Crystal	Theory	Remark	Electron barrier [eV]
Ga0.6Al0.4O1.5/1L-MoTe2 insulator-semiconductor interface	ML-r2SCAN with hybrid band edges	a learned potential made the glass; this method failed a lab check	0.18
Hf0.8Ti0.2O1.22P0.52/4H-SiC insulator-semiconductor interface	ML-r2SCAN with hybrid band edges	a learned potential made the glass; this method failed a lab check	-0.09
Hf0.8Ga0.2O1.9/InGaP2 insulator-semiconductor interface	ML-r2SCAN with hybrid band edges	a learned potential made the glass; this method failed a lab check	1.82
ZrxMg1−xN2 (x = 0.6)/1L-MoSe2 insulator-semiconductor interface	ML-r2SCAN with hybrid band edges	a learned potential made the glass; this method failed a lab check	0.81
YTaO4/4H-SiC insulator-semiconductor interface	ML-r2SCAN with hybrid band edges	a learned potential made the glass; this method failed a lab check	0.25
Ta0.7Hf0.3O2.35/GaN insulator-semiconductor interface	ML-r2SCAN with hybrid band edges	a learned potential made the glass; this method failed a lab check	1.42
Si0.7Ba0.3O1.03N0.44/4H-SiC insulator-semiconductor interface	ML-r2SCAN with hybrid band edges	a learned potential made the glass; this method failed a lab check	1.72
amorphous Ga0.9Nb0.1O1.6 on Si	ML-r2SCAN with hybrid band edges	a learned potential made the glass; this method failed a lab check	-0.25
Hf0.7P0.3O2.15/Ge insulator-semiconductor interface	ML-r2SCAN with hybrid band edges	a learned potential made the glass; this method failed a lab check	3.29
Si0.8Tm0.2O1.9/GaN insulator-semiconductor interface	ML-r2SCAN with hybrid band edges	a learned potential made the glass; this method failed a lab check; 4f levels left out	3.56
Zr0.6Al0.4O1.1N0.47/Si3Ge insulator-semiconductor interface	ML-r2SCAN with hybrid band edges	a learned potential made the glass; this method failed a lab check	1.04
amorphous B2Ti2O7 on Si	ML-r2SCAN with hybrid band edges	a learned potential made the glass; this method failed a lab check	0.65
Zn0.8Si0.2O0.87N0.22/4H-SiC insulator-semiconductor interface	ML-r2SCAN with hybrid band edges	a learned potential made the glass; this method failed a lab check	-1.06
Al0.7Zn0.3O1.35/4H-SiC insulator-semiconductor interface	ML-r2SCAN with hybrid band edges	a learned potential made the glass; this method failed a lab check	0.07
Sn0.8Be0.2O1.9/4H-SiC insulator-semiconductor interface	ML-r2SCAN with hybrid band edges	a learned potential made the glass; this method failed a lab check	-1.78
Sc0.8Nd0.2O1.29N0.14/GaN insulator-semiconductor interface	ML-r2SCAN with hybrid band edges	a learned potential made the glass; this method failed a lab check; 4f levels left out	1.53
Y0.8B0.2O0.6N0.6/GaN insulator-semiconductor interface	ML-r2SCAN with hybrid band edges	a learned potential made the glass; this method failed a lab check	0.91
Y0.7Hf0.3ON0.43/InP insulator-semiconductor interface	ML-r2SCAN with hybrid band edges	a learned potential made the glass; this method failed a lab check	1.99
Al0.9In0.1O1.5/InSb insulator-semiconductor interface	ML-r2SCAN with hybrid band edges	a learned potential made the glass; this method failed a lab check	2.57
B0.8Hf0.2O1.37N0.15/InGaAs2 insulator-semiconductor interface	ML-r2SCAN with hybrid band edges	a learned potential made the glass; this method failed a lab check	4.17
Ti0.6Y0.4O1.31N0.33/4H-SiC insulator-semiconductor interface	ML-r2SCAN with hybrid band edges	a learned potential made the glass; this method failed a lab check	-0.60
amorphous Nd0.6B0.4O0.91N0.39 on GaSb	ML-r2SCAN with hybrid band edges	a learned potential made the glass; this method failed a lab check; 4f levels left out	2.06
amorphous Tb0.8Ti0.2O1.6 on InGaAs2	ML-r2SCAN with hybrid band edges	a learned potential made the glass; this method failed a lab check; 4f levels left out	2.57
Ti0.9Al0.1O1.95/InAlAs2 insulator-semiconductor interface	ML-r2SCAN with hybrid band edges	a learned potential made the glass; this method failed a lab check	0.43